Estimates for ideal, clean interfaces

At the ML-estimated r2SCAN+rVV10 level, the CaZrO3(001)–Ca(001) interface (remark: this method failed a lab check: a work of adhesion's change between two substrates) shows an interfacial cleavage energy of 1.06 J/m^2.

At the ML-estimated r2SCAN+rVV10 level, a bcc K(110)/tetragonal TaAs(103) stack shows a work of separation (WoS) of 1.02 J/m^2.

At the ML-estimated r2SCAN+rVV10 level, a rhombohedral Ni3C(01-12)/SiO2(101) (I-42d) stack (remark: this method failed a lab check: work of separation) shows a work of separation (WoS) of 2.29 J/m^2.

At the ML-estimated r2SCAN+rVV10 level, a hexagonal LaCu2(10-11)/tetragonal Pd4S(100) stack shows a work of separation (WoS) of 3.31 J/m^2.

At the ML-estimated r2SCAN+rVV10 level, an orthorhombic P(010)/trigonal MgAl2C2(0001) stack shows a work of separation (WoS) of 0.75 J/m^2.

According to ML-estimated r2SCAN+rVV10, a columbite MgNb2O6(010)/SiO2(100) (I-42d) stack has a work of separation (WoS) of 1.56 J/m^2.

At the ML-estimated r2SCAN+rVV10 level, the MoO2(100)–Bi(0001) interface (remark: this method has passed no lab check, and failed one on pairs that react) shows an interfacial cleavage energy of 0.57 J/m^2.

At the ML-estimated r2SCAN+rVV10 level, Pm-3m TmMg(100) on P2/c YTaO4(001) (remark: this method failed a lab check: work of separation) shows a work of separation (WoS) of 2.24 J/m^2.

According to ML-estimated r2SCAN+rVV10, a tetragonal Pt3Ge(112)/orthorhombic BaAu2P4(001) stack (remark: this method failed a lab check: work of separation) has a work of separation (WoS) of 2.06 J/m^2.

At the ML-estimated r2SCAN+rVV10 level, a tetragonal FeNi(001)/tetragonal Ba2OTe(001) stack (remark: this method failed a lab check: work of separation) shows a work of separation (WoS) of 0.63 J/m^2.

At the ML-estimated r2SCAN+rVV10 level, a cubic SrF2(110)/orthorhombic CaB2O4(001) stack shows a work of separation (WoS) of 0.57 J/m^2.

At the ML-estimated r2SCAN+rVV10 level, a rhombohedral LiPb(11-20)/sillenite Bi12SiO20(110) stack (remark: this method failed a lab check: work of separation) shows a work of separation (WoS) of 1.04 J/m^2.

At the ML-estimated r2SCAN+rVV10 level, Pm-3m TiIr3(111) on R-3m Bi2Se3(0001) (remark: this method failed a lab check: work of separation) shows a work of separation (WoS) of 1.81 J/m^2.

At the ML-estimated r2SCAN+rVV10 level, P63/mmc MnAs(10-10) on Pmc21 AlInN2(100) [wurtzite (11-20)] (remark: this method failed a lab check: work of separation) shows a work of separation (WoS) of 1.44 J/m^2.

According to ML-estimated r2SCAN+rVV10, Fm-3m Rb2Se(111) on I4/mmm Rb2HgO2(001) has a work of separation (WoS) of 0.25 J/m^2.

At the ML-estimated r2SCAN+rVV10 level, a tetragonal Nb5Ge3(110)/bcc Li(111) stack shows a work of separation (WoS) of 2.27 J/m^2.

According to ML-estimated r2SCAN+rVV10, a FeB-type ZrGe(110)/CrB-type TaB(001) stack has a work of separation (WoS) of 3.37 J/m^2.

At the ML-estimated r2SCAN+rVV10 level, a hexagonal MgTe(11-20)/cubic Ar(100) stack shows a work of separation (WoS) of 0.12 J/m^2.

According to ML-estimated r2SCAN+rVV10, Fd-3m LaRu2(111) on F-43m GaN(111)A (remark: this method failed a lab check: work of separation) has a work of separation (WoS) of 3.24 J/m^2.

According to ML-estimated r2SCAN+rVV10, a rhombohedral KNdTe2(10-14)/cubic CdTe(110) stack has a work of separation (WoS) of 0.41 J/m^2.

According to ML-estimated r2SCAN+rVV10, an orthorhombic K2S3(100)/rhombohedral TlBiS2(0001) stack has a work of separation (WoS) of 0.21 J/m^2.

At the ML-estimated r2SCAN+rVV10 level, Fm-3m InTe(100) on I-42m Cu2CdSnTe4(101) (remark: this method failed a lab check: work of separation) shows a work of separation (WoS) of 0.6 J/m^2.

At the ML-estimated r2SCAN+rVV10 level, the VSi-terminated V3Si(001)–Ni(001) interface (remark: this method has passed no lab check, and failed one on pairs that react) shows an interfacial cleavage energy of 4.91 J/m^2.

According to ML-estimated r2SCAN+rVV10, an A15 Nb3Te(110)/orthorhombic CaTiO3(001) stack (remark: this method failed a lab check: work of separation) has a work of separation (WoS) of 2.38 J/m^2.

At the ML-estimated r2SCAN+rVV10 level, an orthorhombic BaPd(010)/tetragonal KAlF4(102) stack (remark: this method failed a lab check: work of separation) shows a work of separation (WoS) of 0.41 J/m^2.

According to ML-estimated r2SCAN+rVV10, a trigonal Ti2O(0001)/α-Cr2O3(0001) stack (remark: this method failed a lab check: work of separation) has a work of separation (WoS) of 4.09 J/m^2.

According to ML-estimated r2SCAN+rVV10, P63/mmc RhTe(10-10) on P42/mnm GeO2(110) (remark: this method failed a lab check: work of separation) has a work of separation (WoS) of 0.35 J/m^2.

According to ML-estimated r2SCAN+rVV10, Cmcm BaPd(111) on Cmcm YGe3(010) has a work of separation (WoS) of 1.98 J/m^2.

At the ML-estimated r2SCAN+rVV10 level, I4/mmm TiAl3(112) on Pna21 LiB3O5(100) (remark: this method failed a lab check: work of separation) shows a work of separation (WoS) of 0.8 J/m^2.

According to ML-estimated r2SCAN+rVV10, a tetragonal BiOBr(001)/X1-La2SiO5(10-1) stack has a work of separation (WoS) of 0.3 J/m^2.

According to ML-estimated r2SCAN+rVV10, a cubic YB12(111)/hexagonal Mg(10-10) stack has a work of separation (WoS) of 3.88 J/m^2.

According to ML-estimated r2SCAN+rVV10, a cubic GaSb(110)/rhombohedral NaHoS2(10-14) stack has a work of separation (WoS) of 0.35 J/m^2.